These calculated values have been blurred a little, so none is exact

compound	symmetry	system	theory	remark	result
rock-salt MgO	-	In interstitial in the +1 charge state	approximate r2SCAN	-	migration barrier (in all three dimensions) 1.13 eV
orthorhombic Si2N2O	-	P atom at an interstitial site, q = +1	approximate r2SCAN	-	rate-limiting migration barrier (along [0 0 1]) 0.98 eV
GeO2	P42/mnm	Mo in interstitial configuration in the +5 charge state, rutile, unpaired electrons: 1	approximate r2SCAN	r2SCAN's barrier changed by +0.49 eV from the smaller supercell to the larger, so it may not be converged in the cell's size	kinetic barrier to long-range diffusion (along [0 1 0]) 2.74 eV
Si3N4	P63/m	interstitial calcium diffusion, β-phase, charge +2	approximate r2SCAN	-	migration barrier (along [0 0 1]) 0.01 eV
CdTe	F-43m	migration of interstitial cobalt, zinc-blende, charge +1, unpaired electrons: 2	approximate r2SCAN	The search reached its limit of time before it had tried every likely hop, so a lower path is likelier than usual	diffusion barrier (in all three dimensions) 0.18 eV
SiC	F-43m	Sb in interstitial configuration with charge +3, 3C	approximate r2SCAN	r2SCAN's barrier changed by -0.59 eV from the smaller supercell to the larger, so it may not be converged in the cell's size; In r2SCAN a form with the displaced host atom further from the guest, or the host further rearranged, lies up to 0.5 eV below the lowest compact form	energy barrier for diffusion (excluding formation) (in all three dimensions) 3.44 eV
BN	F-43m	interstitial Li atoms in charge state +1, zinc-blende	approximate HSE06	-	migration barrier (in all three dimensions) 1.72 eV
rhombohedral LiTaO3	-	mobile interstitial Sb, q = +5	approximate r2SCAN	-	long-range migration barrier (within the (0 0 1) plane) 4.21 eV
Ge	-	diffusing Pt interstitials carrying total charge 0, diamond-cubic	approximate r2SCAN	-	migration enthalpy (in all three dimensions) 0.56 eV
TiO2	-	C_i with charge +4, anatase	approximate HSE06	-	migration barrier (in all three dimensions) 1.54 eV
HfO2	-	interstitial Ar in the 0 charge state, monoclinic	approximate HSE06	-	hopping barrier for long-range diffusion (within the (1 0 0) plane) 3.05 eV
bixbyite Y2O3	-	Au on interstitial sites, q = -1	approximate r2SCAN	-	rate-limiting migration barrier (in all three dimensions) 2.18 eV